Approximate values from a learned model for materials that may not exist (not simulated directly).

Compound, Symmetry, System, Functional, Remark, Result
Ti2In5 on AlGaN2(000-1), -, -, ML-r2SCAN with HSE06 band edges, this method failed a lab check, n-type Schottky barrier 1.77 eV
Sc2Pt on ZnSe(001), -, -, ML-r2SCAN with HSE06 band edges, this method failed a lab check, n-type Schottky barrier 0.71 eV
Li2YBiTe, R-3m, Te vacancy, ML-DD-RSH-CAM, further charges may be stable, (+1/0) charge transition level above the VBM 0.76 eV
monoclinic CdAl2Te4, #7, (11-3) face, ML-r2SCAN+rVV10, -, surface energy per unit area 0.50 J/m^2
silicon titanium aluminum oxide glass (Si0.56Ti0.28Al0.16O1.92), -, -, ML-DFT (r2SCAN), a learned potential made the glass, predicted band gap E_g including band-tail states 3.17 eV
Fm-3m NbC(100) on P63mc BeO(11-20), -, -, ML-r2SCAN+rVV10 with HSE06 band edges, this method failed a lab check, n-type Schottky barrier 4.79 eV
Tb6HgSe4, Cmcm, "neutral Se vacancy, Se-rich", ML-r2SCAN+rVV10, -, formation enthalpy 4.66 eV
rhombohedral MgC3Cl8, #166, -, ML-r2SCAN+U+rVV10, -, predicted bandgap 4.50 eV
AlB2(0001) [P6/mmm] deposited on CaGeO3(001) [P2_12_12_1], -, -, ML-r2SCAN+rVV10 with HSE06 band edges, this method failed a lab check, n-type Schottky barrier 0.53 eV
rhombohedral SrScRhS4, #160, antisite Sc on the S sublattice, ML-r2SCAN+rVV10 with HSE06 band edges, further charges may be stable, (0/-1) charge transition level above the VBM 1.53 eV
orthorhombic KBa4LuHgSe2S5, #43, -, ML-r2SCAN+rVV10 and PBEsol, -, static ε_r 14.1
orthorhombic ScPt2Zn, #59, -, ML-DFT (r2SCAN), -, ω_p 5.43 eV
amorphous In53Sn27Mg20 oxide, -, -, ML-r2SCAN+rVV10, a learned potential made the glass, density 6.27 g/cc
SrS2(112) [I4/mcm]/GeS(100) [Pnma], -, -, ML-r2SCAN+rVV10 with HSE06 band edges, -, valence band offset ΔE_v (positive if lower in the substrate) 0.28 eV
tetragonal NiPd3, #123, "single Ni ↔ Pd site swap, charge: 0", ML-DFT (r2SCAN), -, site-exchange energy for two neighboring atoms 0.19 eV
1L-MoSe2/Ir(110), -, -, ML-r2SCAN+rVV10 with HSE06 band edges, this method failed a lab check, n-type Schottky barrier 0.89 eV
orthorhombic La3CuS2, #71, "neutral S vacancy, S-rich regime", ML-DFT (r2SCAN), -, formation enthalpy 5.20 eV
BiOI(001) [P4/nmm]/InGaP2(112) [P-4m2] [zincblende (110)], -, -, ML-r2SCAN+rVV10, this method failed a lab check, work of separation 0.24 J/m^2
tetragonal Ca(PF6)2, #115, -, ML-DFT (r2SCAN), -, CBM effective mass 0.74 m_0
trigonal Mg3Be4Te7, #156, (0001) face, ML-r2SCAN+rVV10, -, ionization potential 5.31 eV
triclinic C13H14Cl2O2, #2, -, ML-r2SCAN+rVV10, -, CBM effective mass 7.3 m_0
SrZnPF, P4/nmm, "Co on F's site, in the growth that favours it most", ML-r2SCAN with HSE06 band edges, further charges may be stable, defect formation energy E^f for a mid-gap Fermi level 2.16 eV
triclinic Au(AsF6)2, #2, -, ML-r2SCAN+rVV10, -, predicted bandgap 1.44 eV
triclinic Bi2W2S9, #2, "Bi vacancy (V_Bi) diffusion, ion charge: 3, path: the easiest", ML-r2SCAN on a learned potential's paths, -, migration barrier 1.20 eV